Estimates, from a fitted model

Columns: ML-estimated energy gap [eV]; ML-estimated melting point [K]
K2TiBr5.4Cl0.6, 1.7 770
Sr2Sc0.99Al0.01GaO5, 5.0 2000
CuAsSF1.6Cl0.4, 2.3 630
TlCuHfS2.94N0.06, 1.4 1200
Ba0.28Te0.13Pb0.87Se0.72, 0.80 1200
LiAuN14, 3.3 360
CsZnBr3, 5.1 680
Rb2AgGeSe4, 1.8 900
CsPbI2.24Cl0.76, 2.0 770
SrGe2As2, 0.74 1200
Ho2Tc2S7, 0.9 1600
Mo0.9W0.1S2, 1.9 1500
AlTa4Se8, 0.19 1800
Cu0.9207Ag0.0093Cd2.15In0.93Se4, 1.1 1300
Cu2MgGe0.7Si0.3Se4, 1.8 1100
Eu0.68Pr1.32Te3, 0.72 1600
Rb2Ta4O11, 3.9 1900
Sb2Te2.61S0.39, 0.37 850
As2Te2Se (R-3m), 0.67 700
Hf0.98Y0.02S2, 2.0 1800
Bi0.53Sb1.47Te3, 0.17 860
LuSO4, 7.9 1500
GaSbTe0.3, 0.65 880
BaCuGeSe3, 1.8 1100